ML-r2SCAN gives Zn4Cu2B (No. 4) an estimated bandgap energy of 0.00 eV. ML-r2SCAN predicts that ZrAs2 (No. 129) has an estimated bandgap energy of 0.00 eV. ML-r2SCAN predicts that YSc5 (Cm) has an estimated bandgap energy of 0.00 eV. ML-r2SCAN predicts that Ti8PtAu3 (No. 221) has an estimated bandgap energy of 0.00 eV.